Within ML-r²SCAN+U+rVV10, orthorhombic SbOCl (antimony oxychloride) (Pmmn, No. 59) is found to have a transverse sound speed of 2.1 km/s.

FeP2 (P63/mmc) was studied in ML-r²SCAN, where its transverse sound speed equals 5.7 km/s.

Within ML-r²SCAN, tetragonal Ti2NiPtGa2In2 (P-4m2, No. 115) is found to have a transverse sound speed of 2.2 km/s.

Within ML-r²SCAN+rVV10, orthorhombic CdSe (cadmium selenide) (Pnma, No. 62) is found to have a transverse sound speed of 1.4 km/s.

Within ML-r²SCAN, rhombohedral La3Cu2Al7 (R-3m, No. 166) is found to have a transverse sound speed of 3.3 km/s.

orthorhombic MgZr6In2Co3 (Pmm2, No. 25) was studied in ML-r²SCAN, where its transverse sound speed equals 2.5 km/s.

Within ML-r²SCAN, tetragonal GaPt8 (I4/mmm, No. 139) is found to have a transverse sound speed of 1.9 km/s.

Within ML-r²SCAN, hexagonal Ca5Ce3YPd6 (P-62m, No. 189) is found to have a transverse sound speed of 1.7 km/s.

Within ML-r²SCAN, tetragonal Ti2B2Sn (P4_2/mnm, No. 136) is found to have a transverse sound speed of 4.4 km/s.

monoclinic BaLa2ScTe4 (P2/m, No. 10) was studied in ML-r²SCAN+rVV10, where its transverse sound speed equals 2.0 km/s.

Within ML-r²SCAN+rVV10, monoclinic Sr2ScHfP4 (P2/m, No. 10) is found to have a transverse sound speed of 3.0 km/s.

Within ML-r²SCAN+rVV10, rhombohedral N12H24INaO6 (R-3, No. 148) is found to have a transverse sound speed of 2.0 km/s.

triclinic ordered Mg2Ta0.75Nb0.25IrO6 (P-1, No. 2) was studied in ML-r²SCAN+U, where its transverse sound speed equals 3.3 km/s.

cubic Ca3P2 (calcium phosphide) (Ia-3, No. 206) was studied in ML-r²SCAN, where its transverse sound speed equals 3.1 km/s.

Within ML-r²SCAN, orthorhombic La6SmZn10Cu3 (Pmm2, No. 25) is found to have a transverse sound speed of 1.7 km/s.

orthorhombic YAs4 (I2_12_12_1, No. 24) was studied in ML-r²SCAN, where its transverse sound speed equals 2.3 km/s.

Within ML-r²SCAN, tetragonal Au8Zn (I4/mmm, No. 139) is found to have a transverse sound speed of 1.03 km/s.

Within ML-r²SCAN+U+rVV10, monoclinic Ni2InAlO5 (P2_1/m, No. 11) is found to have a transverse sound speed of 3.6 km/s.

Within ML-r²SCAN+rVV10, triclinic C8H7LuF3Na (P-1, No. 2) is found to have a transverse sound speed of 1.9 km/s.

Within ML-r²SCAN, monoclinic ordered Ce2Al0.4In0.6 (C2/m, No. 12) is found to have a transverse sound speed of 1.8 km/s.

triclinic Ag2InTlTe2Se2 (P1, No. 1) was studied in ML-r²SCAN+rVV10, where its transverse sound speed equals 1.3 km/s.

trigonal HoSb4Se4 (P-3m1, No. 164) was studied in ML-r²SCAN+rVV10, where its transverse sound speed equals 1.6 km/s.

hexagonal YNiZn4 (P6/mmm, No. 191) was studied in ML-r²SCAN, where its transverse sound speed equals 2.6 km/s.

Within ML-r²SCAN+rVV10, rhombohedral InAsSe2 (R-3m, No. 166) is found to have a transverse sound speed of 2.2 km/s.